formula; space group; system; method; remark; result
Er2Pt/Ge(100) contact; -; -; ML-r2SCAN meta-GGA; -; specific interface energy γ_i -0.6 J/m^2
Cd2ZnO3; P-3m1; point defect Mn_Zn, in the growth regime where the defect forms most readily; ML-r2SCAN with HSE06 band edges; further charges may be stable; formation energy for E_F in the middle of the band gap -1.6 eV
amorphous Si60W23Sn17 oxide; -; -; ML-r2SCAN+rVV10; a learned potential made the glass; dens. 3.8 g/cm³
CoSF(301) surface; P2/m; from the bulk band edges; ML-HSE06 hybrid DFT; -; ionization potential (IP) 6.5 eV
LiAlSeO; Cc; -; ML-r2SCAN meta-GGA; -; ε_∞ 3.8
Pm-3m NdZn(100) on R-3c Ga2O3(0001); -; -; ML-r2SCAN+rVV10 with HSE06 band edges; "this method failed a lab check; 4f levels left out"; n-type barrier height 0.2 eV
LaY2GaO6; Cmc2_1; -; ML-r2SCAN meta-GGA; -; electron band mass 0.5 mₑ
Cr2CoMo2O12; Cmme; -; ML-r2SCAN meta-GGA; -; rigidity modulus 35 GPa
TiZrS4; P2_1/c; -; ML-GW (G₀W₀@r2SCAN); -; predicted E_g 1.2 eV
GdScNbZnO5(100) surface; I4_1/amd; -; ML-r2SCAN meta-GGA; -; ionization potential (IP) 3.0 eV
GaTi3N4; R3m; -; ML-r2SCAN meta-GGA; -; bulk elastic modulus 246 GPa
La4AuIn3; R-3m; -; ML-r2SCAN meta-GGA; -; bulk elastic modulus 54 GPa
NbV3Ru2(110) surface; Cmmm; -; ML-r2SCAN meta-GGA; -; surface formation energy 3.0 J/m^2
glassy In15.4Bi13.7Zn13.7O57.3; -; -; ML-r2SCAN+rVV10; a learned potential made the glass; Young's modulus 69 GPa
glassy germanium-tellurium-selenium (45 at.% Ge, 33 at.% Te and 22 at.% Se); -; -; ML-r2SCAN with HSE06's shift; "a learned potential made the glass; this method failed a lab check"; predicted optical gap E_opt from Tauc extrapolation 0.5 eV
Dy3Tl6BiSb2Te12; P2/m; -; ML-HSE06 hybrid DFT; 4f levels left out; predicted E_g 0.7 eV
P4/mbm Nb3Si2(100) on R-3m B6O(10-11); -; -; ML-r2SCAN+rVV10 with HSE06 band edges; this method failed a lab check; n-type barrier height 1.1 eV
SnPbS2O8F4; P21/c; -; ML-r2SCAN+rVV10; -; hole eff. mass 6 mₑ
Y6Ge2Se3S; C2/m; neutral S vacancy, S-rich; ML-r2SCAN meta-GGA; -; E_f 5.1 eV
Mg2NiIr3Sn4; P-4m2; -; ML-r2SCAN meta-GGA; -; E_form -0.2 eV atom⁻¹
Zr5MnAl3; P63/mcm; (11-20) surface; ML-RPBE; -; oxygen adsorption energy calculated with the RPBE functional -2.8 eV
C; P6_3/mmc; dilute limit of Fe doping; ML-r2SCAN+rVV10; -; enthalpy of dissolution of the solute from its elemental form 5.3 eV
Y4Sn7Al6; Im-3m; -; ML-revTPSS; -; predicted E_g 0.0 eV
ErS/β-Ga2O3(010) contact; -; -; ML-r2SCAN meta-GGA; -; specific interface energy γ_i -1.6 J/m^2
LiAg2SbS4; I-42m; lithium vacancy (Va_Li) diffusion, ion charge: 1, path: the easiest; ML-r2SCAN+rVV10 on a learned potential's paths; -; migration energy 0.6 eV
crystalline Hf3PdN4/HfO2 interface, with 2 O/nm² at the interface; -; -; ML-r2SCAN meta-GGA; a learned potential made the glass; ideal work of separation with unrelaxed surfaces 4.4 J/m^2
crystalline MoPd/HfSiO4 interface, with 4.5 O/nm² at the interface; -; -; ML-r2SCAN meta-GGA; "a learned potential made the glass; this method failed a lab check"; effective work function of the metal on the dielectric 5.2 eV
Na5Zr2Cl13; C2/m; -; ML-r2SCAN meta-GGA; without LO-TO splitting; highest Γ-point phonon frequency 331 cm-1
Ti6VTc2Os3; Cm; -; ML-r2SCAN meta-GGA; -; rigidity modulus 106 GPa
Lu2Mo2O7; I4_1/a; at a temperature of 300 K; ML-r2SCAN+U; -; phonon thermal conductivity of the isotopically pure crystal 2.3 W/m·K
Y27LiB53; P-6m2; -; ML-r2SCAN meta-GGA; -; E_form -0.6 eV atom⁻¹
AlNiGe2(101) surface; P2_1; -; ML-RPBE; -; hydrogen adsorption energy calculated with the RPBE functional 0.0 eV